Cd<sub>3</sub>Se<sub>2</sub>S (space group Cc), interstitial H (H<sub>i</sub>), at the chemical potential limit most favorable to the defect by ML-r2SCAN+rVV10 with HSE06 band edges (remark: further charges may be stable) -> formation energy with Fermi level in mid gap 1.27 eV
SrBe<sub>15</sub>O<sub>16</sub> (space group P3) by ML-r²SCAN -> formation energy -2.89 eV per atom
MgIn<sub>2</sub>GeN<sub>4</sub> (space group I-42m), As at the Ge position (As<sub>Ge</sub>) by an ML model of the study of a defect (r2SCAN, against HSE06's band edges) (remark: further charges may be stable) -> defect's formation energy in mid-gap, under the growth that favours it -0.05 eV
ZrSi2N4 (space group P21), temperature: 300 by ML-r²SCAN -> mean lattice thermal conductivity with one isotope of each element at 300 K by the Boltzmann equation in r2SCAN 15.5 W/(m K)